These notes report only estimates from a machine-learned model of what the named methods would give, not calculations or measurements. Some random noise has been added.

System: substitutional Ni on the Mg site adjacent to Cl substituting for O in rock-salt MgO (remark: all defects neutral); functional: ML-estimated HSE06; defect-pair binding energy: about 2.5 eV.
According to ML-estimated r2SCAN+rVV10, the relaxed work of separation (impurity left on the energetically preferred surface) for the Al(111)/N-ended antiperovskite-type Ti3AlN(001) interface after the addition of F at a dose of 5.9e14 cm^-2 (remark: this method has passed no lab check, and failed one on pairs that react) equals about 0.8 J/m2.
Entry for zircon, ZrSiO4 with a vacant Si site sitting right next to interstitial Pd: ML-estimated HSE06 pair stabilization energy (energy saved by combining two neutral defects into a neutral complex) = about 9.9 eV.
Within ML-estimated r2SCAN, the relaxed separation work (lower of the values for leaving the impurity on the film or on the substrate) for the TiN(001)/MoSi2(001) (molybdenum disilicide structure) stack with 1.5e15 atoms/cm² of F between the layers (remark: not checked against measurements) comes to 0.73 J/m².
In this work, the relaxed film-substrate work of separation for the Rh(111)/La2SiO5(100) (X1 oxyorthosilicate structure) interface after the addition of Al at an areal density of 6.7 nm^-2 (remark: not checked against measurements) at the ML-estimated r2SCAN level is 0.79 J/m2.
System: interstitial Au added to the As4V complex in germanium (remark: all defects neutral); functional: ML-estimated HSE06; stepwise interstitial binding energy: 3.0 eV.
At the ML-estimated r2SCAN level, the segregation energy (negative when the best interface site is more stable than a site inside the semiconductor) for an interface between VN and Si(001) containing one S atom in an interstitial position (remark: an idealized interface) is -1.44 eV.
For a system consisting of interstitial Ru sitting between the NiSb film and the Si(001) surface (remark: an idealized interface), the ML-estimated r2SCAN segregation energy (minimum dopant energy over interface sites minus its energy within the semiconductor) is -2.7 eV.
For the interface segregation energy (lowest-energy interface site minus semiconductor bulk site) for the F interstitial at the interface of Sc on Si(001) (remark: an idealized interface), the ML-estimated r2SCAN value is about -2.4 eV.
System: the vacancy-centred AlGe3V cluster in Si (Fd-3m) (remark: all defects neutral); functional: ML-estimated HSE06; total binding energy: 2.7 eV.
Next is Sc occupying one Si site directly beside the Na_i defect in SiGe, ordered as zinc blende (the real alloy is random) (remark: all defects neutral), where ML-estimated HSE06 puts the defect-defect binding energy at 1.18 eV.
ML-estimated r2SCAN puts the work of separation after relaxation for Ga(010) on WSi2(101) (molybdenum disilicide structure) with H at 1 monolayer coverage between them (remark: not checked against measurements) at about 1.07 J/m2.
The segregation energy (energy change on moving the dopant from inside the semiconductor to its most stable interface site) obtained with ML-estimated r2SCAN for an interface between Ni3Sb and Si(111) containing the W interstitial (remark: an idealized interface) is -2.09 eV.
Result for YZn (relaxed from COD 1541248) on Si(110) with an extra C atom between lattice sites at the interface (remark: an idealized interface), ML-estimated r2SCAN level, interfacial dopant segregation energy: about -2.3 eV.
